At the ML-r²SCAN+rVV10 with HSE06 band edges level, rock-salt NaH(100) grown on cubic ZnS(100) shows an Ev(NaH) - Ev(ZnS) of -0.72 eV.